ML-r2SCAN predicts that Cd4Rh4Co [I4/mmm] has an E_f of -0.04 eV/atom. ML-r2SCAN predicts that Rb4MnVI10 [Cmc2_1] has an E_f of -1.20 eV/atom. ML-r2SCAN+rVV10 gives Rb4MgCd4Ge2Br6Cl12 [P-1] an E_f of -1.54 eV/atom. ML-r2SCAN predicts that CsLi5Nb6S12 [P-3] has an E_f of -1.46 eV/atom. ML-r2SCAN gives La2Rh4Sb3Sn [P-4m2] an E_f of -0.92 eV/atom. ML-r2SCAN gives RuCuGe24Si32P6 [P1] an E_f of 0.03 eV/atom. ML-r2SCAN predicts that Mg6Pd5HfBr36 [C2] has an E_f of -0.96 eV/atom. ML-r2SCAN predicts that Y2CuMg2 [P-3m1] has an E_f of -0.10 eV/atom. ML-r2SCAN predicts that Hf6ZnIn [I4/mmm] has an E_f of -0.12 eV/atom. ML-r2SCAN gives Sc3Fe4GaSnGe3 [P4/nmm] an E_f of -0.43 eV/atom. ML-r2SCAN gives Rb8AuIn11 [R-3c] an E_f of -0.27 eV/atom. ML-r2SCAN+rVV10 predicts that Pt3S2 [Pnnm] has an E_f of -0.32 eV/atom.